Output of a DFT surrogate for real and hypothetical materials (not first-principles results).

We ran ML-r2SCAN+rVV10 on monoclinic K₃BiSc₂Se₆ [C2/m] and found that its predicted electronic band gap is 2.4 eV.

When the (023) surface of TlAuS2 [Cmcm] is calculated with an ML model of the study of adsorption in HSE06+D4 (starting from r2SCAN's structures), the HSE06-D4 E_ad of H is 0.3 eV.

When tetragonal Bi₄Au₂O₉ [P-42₁c] is calculated with ML-r2SCAN and HSE06, the static relative permittivity is 24.

We ran ML-r2SCAN with HSE06 band edges on a film of niobium monoxide on aluminum phosphide (110) (remark: this method failed a lab check) and found that its electron Schottky barrier is 0.8 eV.

We ran ML-DFT-r2SCAN on the rhombohedral CaMo₂Ni₉ (10-11) surface [R-3m] and found that its surface formation energy is 2.0 J/m2.

We ran ML-r2SCAN with HSE06 band edges on a film of lutetium monosilicide on zinc oxide (000-1) (remark: this method failed a lab check) and found that its electron Schottky barrier is -0.1 eV.

When melt-quenched amorphous Si-Zr-Al-Sr-O-N (cation ratio Si:Zr:Al:Sr = 37:29:17:17, N/(N+O) = 0.44) is calculated with ML-r2SCAN+rVV10 (remark: a learned potential made the glass), the density is 4.0 g/cc.

We ran ML-DFT-r2SCAN on Cd3ZnS4 [Pmn21] (at 300 K) and found that its isotope-pure lattice thermal conductivity (LTC) is 8 W/m·K.

When the B-terminated dimolybdenum boride (001)/iridium(111) interface is calculated with ML-r2SCAN+rVV10 (remark: this method failed a lab check), the reversible work per unit area to separate the interface into two free surfaces is 5.0 J/m2.

We ran ML-r2SCAN+U on La3IrO7 [P212121] (at 300 K) and found that its isotope-pure lattice thermal conductivity (LTC) is 2.3 W/m·K.

When melt-quenched amorphous Ge–As–Se–S (15 at.% Ge, 32 at.% As, 38 at.% Se and 15 at.% S) is calculated with an ML model of a learned potential, the density is 3.9 g/cc.

We ran ML-DFT-r2SCAN on Zr4AlCr4Si9 [P-1] and found that its predicted electronic band gap is 0.0 eV.

We ran ML-DFT-r2SCAN on an amorphous SiO₂/HfO₂ gate stack with 75% Ge–25% Tb oxide dipole layer (remark: a learned potential made the glass; this method failed a lab check; the HfO2 is largely crystalline) and found that its threshold voltage shift ΔV_th is -0.13 V.

When orthorhombic ScTe₂Pb [Cmcm] is calculated with ML-DFT-r2SCAN, the compression modulus is 40 GPa.

We ran ML-DFT-r2SCAN on tetragonal RbSiNH₄F₁₄ [I-4] and found that its effective mass of holes is 44 m_0.

We ran ML-r2SCAN+rVV10 on triclinic MgAuInSe₃ [P1] and found that its static relative permittivity is 10.

We ran ML-DFT-r2SCAN on trigonal TaNb₃Ga₂B₂ [P3m1] and found that its compression modulus is 182 GPa.

When F-43m GaAs(110) on Fm-3m SrO(100) is calculated with ML-r2SCAN+rVV10 with HSE06 band edges, the E_v(film) - E_v(substrate) is 1.4 eV.

When triclinic TbMnCrMo₂ClO₁₀ [P1] is calculated with ML-r2SCAN+U, the effective mass of holes is 11 m_0.

We ran ML-r2SCAN+rVV10 on F-43m ZnS(110) on Fd-3m MgSc2S4(100) (remark: this method failed a lab check) and found that its work per unit area to separate the interface into two free surfaces is 0.8 J/m2.

When β-(In₀.₁₂₅Ga₀.₈₇₅)₂O₃/β-Al₁.₂₅In₀.₂₅Ga₀.₅O₃ (substrate: β-Ga₂O₃(−201)) is calculated with an ML model of a dielectric-dependent hybrid + SOC (remark: this method failed a lab check), the E_c(second layer) - E_c(first layer) is 0.8 eV.

When amorphous Co76Ti15N9 is calculated with ML-DFT-r2SCAN (remark: a learned potential made the glass), the energy of formation from the elements is -0.1 eV/atom.

We ran ML-DFT-HSE06 on monoclinic Li₄Tl₂SeS₁₀O₃₆ [C2/c] and found that its predicted electronic band gap is 4.4 eV.

When K2CdSiSe4 [Pca21] is calculated with ML-r2SCAN+rVV10, the direction-averaged phonon thermal conductivity of the isotopically pure crystal at room temperature from the Boltzmann transport equation with r2SCAN is 0.5 W/m·K.

We ran ML-r2SCAN+rVV10 on orthorhombic Sr₃SbP [Pmmn] (remark: without LO-TO splitting) and found that its maximum zone-center phonon frequency (no LO-TO splitting) is 253 cm^-1.

We ran ML-DFT-r2SCAN on LaMg2Cu2Ge2 [R-3m] and found that its elastic shear modulus is 53 GPa.

We ran an ML model of a dielectric-dependent hybrid + SOC on β-(Al₀.₃₇₅Ga₀.₆₂₅)₂O₃/β-(In₀.₁₂₅Ga₀.₈₇₅)₂O₃ (substrate: β-Al₁.₂₅Ga₀.₇₅O₃(−201)) (remark: this method failed a lab check) and found that its E_c(second layer) - E_c(first layer) is -0.8 eV.

When rhombohedral NaLaTiBeO₅ [R3] is calculated with ML-DFT-r2SCAN, the elastic shear modulus is 71 GPa.

When Cmce KO(110) on P-3m1 BaMg2Bi2(0001) is calculated with ML-r2SCAN+rVV10 with HSE06 band edges, the E_v(film) - E_v(substrate) is -2.7 eV.

When Sr₀.₅Ca₀.₅ZrO₃/K₀.₅Ag₀.₅Nb₀.₇₅Sb₀.₂₅O₃ (substrate: SrHf₀.₂₅Ti₀.₇₅O₃(001)) is calculated with an ML model of a dielectric-dependent hybrid + SOC (remark: this method failed a lab check), the E_c(second layer) - E_c(first layer) is -2.5 eV.

We ran ML-DFT-r2SCAN on melt-quenched amorphous Sn–Ge–As–Se (23 at.% Sn, 24 at.% Ge, 9 at.% As and 44 at.% Se) (remark: a learned potential made the glass) and found that its ε_s is 27.

When Li3LaTe3 [R-3] is calculated with ML-r2SCAN+rVV10, the formation enthalpy is -1.4 eV/atom.